A fitted model's guesses for real and hypothetical materials.

| Formula | Space group | Functional | ε(0) |
|---|---|---|---|
| CdSiAsP | I2_12_12_1 | ML-r²SCAN and r²SCAN+rVV10 | 12.6 |